Estimated by a model fitted to DFT

{"formula": "monoclinic HfO2", "sg": "P21/c", "case": "extra, interstitial C atom beside Ta at a Hf site", "xc": "ML-estimated HSE06", "remark": "shallow levels aren't counted", "+5/+3 level, VBM-referenced [eV]": 2.53}